Estimated by a model fitted to DFT

estimated r2SCAN+rVV10 predicts that orthorhombic Ti<sub>9</sub>Se<sub>2</sub> (100) deposited on tetragonal TaAs (103) has an interface separation energy of 3.81 J m⁻².
estimated r2SCAN+rVV10 gives hexagonal Hf<sub>2</sub>S (10-10) deposited on cubic MgO (100) (remark: this method failed a lab check: work of separation) an interface separation energy of 0.38 J m⁻².
estimated r2SCAN+rVV10 predicts that P63/mmc Cd(10-10) on Pnna SnWO4(010) (remark: this method failed a lab check: work of separation) has an interface separation energy of 0.5 J m⁻².
estimated r2SCAN+rVV10 gives monoclinic NbSb<sub>2</sub> (10-1) deposited on monoclinic Ni<sub>3</sub>Sn<sub>4</sub> (20-1) an interface separation energy of 1.36 J m⁻².
estimated r2SCAN+rVV10 predicts that cubic HfIr<sub>3</sub> (111) deposited on trigonal Sb<sub>2</sub>Te (0001) has an interface separation energy of 2.13 J m⁻².
estimated r2SCAN+rVV10 predicts that cubic Co<sub>2</sub>FeAl (110) deposited on tetragonal TaAs (001) has an interface separation energy of 4.6 J m⁻².
estimated r2SCAN+rVV10 predicts that tetragonal AgIn<sub>5</sub>Se<sub>8</sub> (001) deposited on orthorhombic BaTiO<sub>3</sub> (010) has an interface separation energy of 0.4 J m⁻².
estimated r2SCAN+rVV10 predicts that Y (0001) on a RhSi (110) (FeSi type) substrate (remark: this method has passed no lab check, and failed one on pairs that react) has a work of interfacial separation per unit area of 3.48 J m⁻².
estimated r2SCAN+rVV10 predicts that cubic PtAs<sub>2</sub> (100) deposited on cubic GeTe (100) has an interface separation energy of 1.43 J m⁻².
estimated r2SCAN+rVV10 predicts that rhombohedral Bi (0001) deposited on tetragonal LaOF (100) (remark: this method failed a lab check: work of separation) has an interface separation energy of 0.37 J m⁻².
estimated r2SCAN+rVV10 predicts that Rh (001) on a B-terminated Mo<sub>2</sub>B (001) (CuAl2 type) substrate (remark: this method has passed no lab check, and failed one on pairs that react) has a work of interfacial separation per unit area of 5.4 J m⁻².
estimated r2SCAN+rVV10 gives tetragonal Sn (110) deposited on rhombohedral CsICl<sub>2</sub> (12-32) (remark: this method failed a lab check: work of separation) an interface separation energy of 0.26 J m⁻².
estimated r2SCAN+rVV10 gives cubic Pd (100) deposited on cubic Ca (100) an interface separation energy of 3.35 J m⁻².
estimated r2SCAN+rVV10 gives cubic ThSe (100) deposited on orthorhombic WTe<sub>2</sub> (001) an interface separation energy of 0.83 J m⁻².
estimated r2SCAN+rVV10 gives orthorhombic CaAg (001) deposited on cubic SrTl (111) an interface separation energy of 1.33 J m⁻².
estimated r2SCAN+rVV10 predicts that tetragonal Hf3Si2(100) grown on cubic Rb2PtCl6(100) (remark: this method failed a lab check: work of separation) has an interface separation energy of 1.01 J m⁻².
estimated r2SCAN+rVV10 predicts that cubic Th (100) deposited on hexagonal ZnO (10-10) (remark: this method failed a lab check: work of separation) has an interface separation energy of 2.23 J m⁻².
estimated r2SCAN+rVV10 predicts that cubic VRh<sub>3</sub> (111) deposited on cubic TiIr<sub>3</sub> (111) has an interface separation energy of 6.04 J m⁻².
estimated r2SCAN+rVV10 predicts that P63/mmc TaS2(0001) on P-31c Ti6O(0001) has an interface separation energy of 3.36 J m⁻².
estimated r2SCAN+rVV10 gives W (110) [Im-3m] deposited on orthorhombic Ca<sub>2</sub>Ga<sub>2</sub>O<sub>5</sub> (110) (remark: this method failed a lab check: work of separation) an interface separation energy of 1.42 J m⁻².
estimated r2SCAN+rVV10 gives Cmcm InI(010) on Pm-3m SrZrO3(100) an interface separation energy of 0.6 J m⁻².
estimated r2SCAN+rVV10 predicts that C2/m TaSb2(10-1) on Pnma InSbS3(001) (remark: this method failed a lab check: work of separation) has an interface separation energy of 0.6 J m⁻².
estimated r2SCAN+rVV10 gives rhombohedral KErTe<sub>2</sub> (10-14) deposited on orthorhombic YScO<sub>3</sub> (100) an interface separation energy of 0.88 J m⁻².
estimated r2SCAN+rVV10 gives cubic NdHg (100) deposited on cubic TbHg (110) an interface separation energy of 2.3 J m⁻².
estimated r2SCAN+rVV10 gives tetragonal Ba<sub>2</sub>ZrS<sub>4</sub> (001) deposited on orthorhombic RuSb<sub>2</sub> (010) an interface separation energy of 0.49 J m⁻².
estimated r2SCAN+rVV10 gives hexagonal BeO (11-20) deposited on cubic HoNiSb (110) an interface separation energy of 0.74 J m⁻².
estimated r2SCAN+rVV10 gives orthorhombic TiSi (110) deposited on tetragonal ZrSiS (001) an interface separation energy of 0.95 J m⁻².
estimated r2SCAN+rVV10 predicts that monoclinic XeF<sub>3</sub> (11-1) deposited on trigonal BeF<sub>2</sub> (10-11) has an interface separation energy of 0.57 J m⁻².
estimated r2SCAN+rVV10 gives tetragonal Ti<sub>5</sub>Se<sub>4</sub> (110) deposited on orthorhombic TaNi<sub>3</sub> (100) an interface separation energy of 2.25 J m⁻².
estimated r2SCAN+rVV10 predicts that cubic PbTe (111) deposited on orthorhombic CsS (010) has an interface separation energy of 0.31 J m⁻².
estimated r2SCAN+rVV10 gives cubic BaF<sub>2</sub> (111) deposited on trigonal MgI<sub>2</sub> (0001) an interface separation energy of 0.25 J m⁻².
estimated r2SCAN+rVV10 predicts that rhombohedral NaYS<sub>2</sub> (0001) deposited on cubic GaP (111)A has an interface separation energy of 0.7 J m⁻².